Estimated by a model fitted to DFT

Pm-3m SrHg(100) on Pm-3m ThTe(110) was studied in ML-predicted r²SCAN+rVV10, where its work of separation equals 1.29 J/m². the YAg(110)/TaN(11-20) [P-6m2] interface was studied in ML-predicted r²SCAN+rVV10, where its work of separation equals 3.77 J/m². Fm-3m Al(111) on I-42d CuGaTe2(110) was studied in ML-predicted r²SCAN+rVV10 (remark: this method failed a lab check: work of separation), where its work of separation equals 0.77 J/m². the ThSe2(100)/BeO(11-20) interface was studied in ML-predicted r²SCAN+rVV10, where its work of separation equals 0.3 J/m². the SiTe2(01-11)/CoSn(20-21) interface was studied in ML-predicted r²SCAN+rVV10, where its work of separation equals 1.43 J/m². Fd-3m LaPt2(110) on Fm-3m LaH2(110) was studied in ML-predicted r²SCAN+rVV10, where its work of separation equals 2.25 J/m². Within ML-predicted r²SCAN+rVV10, the Ni3Se2(10-11)/tetragonal GeO2(100) interface (remark: this method failed a lab check: work of separation) is found to have a work of separation of 0.45 J/m². I41/amd Mo2N(001) on F-43m AlSb(100) was studied in ML-predicted r²SCAN+rVV10 (remark: this method failed a lab check: work of separation), where its work of separation equals 2.21 J/m².